Values estimated by a neural network for possibly hypothetical materials (not calculations)

We ran ML-HSE on Si–La–Ta–O glass (17.6 at.% Si, 12.1 at.% La, 4.8 at.% Ta and 65.5 at.% O) (remark: a learned potential made the glass) and found that its estimated bandgap with tail states is 5.52 eV.
When Ge–Ta–Zr–Te–O glass (14 at.% Ge, 14 at.% Ta, 1.9 at.% Zr, 1.2 at.% Te and 69 at.% O) is calculated with ML-r²SCAN (remark: a learned potential made the glass), the ε(0) is 12.0.
We ran ML-r2SCAN+rVV10 on a dilute Ge solute in Sc (space group R-3m) and found that its heat of solution with respect to the pure elemental solute is -1.55 eV.
When FeSiB glass (atomic ratio Fe:Si:B = 84:7:9) is calculated with ML-r²SCAN (remark: a learned potential made the glass; the modulus is about 15% above a fully relaxed glass's), the elastic modulus (E) is 156 GPa.
We ran ML-r2SCAN with HSE06's shift on Zr–Ti–Pb–O glass (19.1 at.% Zr, 8.7 at.% Ti, 8.3 at.% Pb and 63.9 at.% O) (remark: a learned potential made the glass; this method failed a lab check) and found that its estimated optical gap E$_{opt}$ from Tauc extrapolation is 3.84 eV.
When rhodium containing dissolved molybdenum at 450 kelvin is calculated with ML-r²SCAN, the intergranular segregation free energy is -0.17 eV.
When Si–Zr–O–N glass (21.2 at.% Si, 18.8 at.% Zr, 19.8 at.% O and 40.2 at.% N) is calculated with ML-r2SCAN+rVV10 (remark: a learned potential made the glass), the material density is 4.31 g/cm^3.
We ran ML-RPBE on the (001) surface of TaThB2 (space group P4/nmm) and found that its nitrogen adsorption energy calculated with the RPBE functional is -1.93 eV.
We ran an ML model of a dielectric-dependent hybrid with spin–orbit coupling on KTa0.5Nb0.5O3/LaAl0.5Sc0.5O3 on SrHf0.5Ge0.5O3(001) (remark: this method failed a lab check) and found that its hole barrier from KTa$_{0.5}$Nb$_{0.5}$O$_{3}$ into LaAl$_{0.5}$Sc$_{0.5}$O$_{3}$ is 0.07 eV.
When Sn$_{6}$H$_{15}$N$_{3}$O$_{9}$ (space group P2$_{1}$, No. 4) is calculated with ML-r2SCAN+rVV10, the average electron effective mass is 0.83 m0.
When β-Al0.75In0.25GaO3/β-Al1.25In0.5Ga0.25O3 on β-Al0.75In0.25GaO3(001) is calculated with an ML model of a dielectric-dependent hybrid with spin–orbit coupling (remark: this method failed a lab check), the hole barrier from β-Al$_{0.75}$In$_{0.25}$GaO$_{3}$ into β-Al$_{1.25}$In$_{0.5}$Ga$_{0.25}$O$_{3}$ is 0.08 eV.
When kesterite-type Cu$_{2}$ZnSnS$_{4}$ (100) on an orthorhombic K$_{2}$PtS$_{2}$ (011) substrate is calculated with ML-r2SCAN+rVV10 with HSE06 band edges, the hole barrier from Cu$_{2}$ZnSnS$_{4}$ into K$_{2}$PtS$_{2}$ is -0.56 eV.
When ReNbSrNaO$_{6}$ (10$\bar{1}$0) (space group P6$_{3}$mc, No. 186) is calculated with ML-r²SCAN, the surface energy per unit area is 1.28 J/m².
We ran ML-r²SCAN on PtPdCo$_{6}$ (111) (space group Fm$\bar{3}$m, No. 225) and found that its surface energy per unit area is 1.96 J/m².
When Hf$_{2}$GeN$_{4}$ (space group Pnma, No. 62) is calculated with ML-r²SCAN, the isotropic average of the lattice thermal conductivity tensor at 300 K without isotopic disorder (phonon Boltzmann equation, r2SCAN meta-GGA) is 13.0 W/(m K).
When In–Zn–Hf–O glass (29.6 at.% In, 5.2 at.% Zn, 5.2 at.% Hf and 60 at.% O) is calculated with ML-r2SCAN+rVV10 (remark: a learned potential made the glass), the elastic modulus (E) is 111 GPa.
When Ir (111) on LiCl (110) is calculated with ML-r2SCAN+rVV10 with HSE06 band edges, the φ$_{Bn}$ is 4.38 eV.
We ran ML-r²SCAN on In–Sn–O glass (33 at.% In, 5.8 at.% Sn and 61.2 at.% O) (remark: a learned potential made the glass) and found that its ε(0) is 16.0.
We ran ML-r²SCAN on NaLi2Ir3O6 (space group Fmmm) and found that its elastic shear modulus is 62 GPa.
We ran an ML model of a dielectric-dependent hybrid with spin–orbit coupling on Ba$_{0.5}$Sr$_{0.5}$TiO$_{3}$/CaHfO$_{3}$, (001) orientation, at the in-plane lattice constant of SrTiO$_{3}$ (remark: this method failed a lab check) and found that its electron barrier from Ba$_{0.5}$Sr$_{0.5}$TiO$_{3}$ into CaHfO$_{3}$ is 2.74 eV.
When AgSbS$_{2}$ (space group Fd$\bar{3}$m, No. 227) is calculated with ML-HSE06+D3, the estimated band gap is 0.99 eV.
We ran ML-r²SCAN on SrLa2Ti5O14 (space group P-62m) (at 300 K) and found that its monoisotopic lattice thermal conductivity is 2.23 W/(m K).
When the (0001) surface of Zr2GaC (space group R-3m) is calculated with ML-r²SCAN, the work function Φ is 4.44 eV.
We ran ML-r2SCAN+rVV10 on MoONCl (space group Pnma, No. 62) and found that its incompressibility is 31.5 GPa.
We ran ML-r2SCAN+rVV10 on Immm CsS(011) on F-43m InSb(111)A (remark: this method failed a lab check) and found that its work of separation (WoS) is 0.39 J/m².
When Fe (110) on SrF$_{2}$ (111) is calculated with ML-r2SCAN+rVV10 with HSE06 band edges, the φ$_{Bn}$ is 3.06 eV.
We ran ML-r²SCAN on AlHfO$_{5}$B (space group P$\bar{1}$, No. 2) and found that its high-frequency dielectric constant ε$_{∞}$ (r2SCAN) is 3.52.
We ran ML-r²SCAN on the interface between Ga$_{3}$In and amorphous SiO$_{2}$ (remark: a learned potential made the glass) and found that its work of adhesion W$_{ad}$ for rigid separation is 0.15 J/m².
When amorphous Si88Y12 oxide is calculated with ML-HSE (remark: a learned potential made the glass), the estimated bandgap with tail states is 6.11 eV.
We ran ML-PBE0 on Y$_{4}$SrRaO$_{8}$ (space group Pmc2$_{1}$, No. 26) and found that its static dielectric constant ε$_{0}$ is 20.2.
When vanadium vacancy (Va$_\text{V}$) diffusion in VZnTeO$_{6}$ (space group C2/c, No. 15) (ion charge: 2, path: the easiest) is calculated with ML-r2SCAN on a learned potential's paths, the migration energy barrier is 2.36 eV.
When AlAs$_{0.25}$Sb$_{0.75}$/MgSe$_{0.4375}$Te$_{0.5625}$, (110) orientation, at the in-plane lattice constant of InAs is calculated with ML-HSE06 with spin–orbit coupling (remark: this method failed a lab check), the hole barrier from AlAs$_{0.25}$Sb$_{0.75}$ into MgSe$_{0.4375}$Te$_{0.5625}$ is 1.36 eV.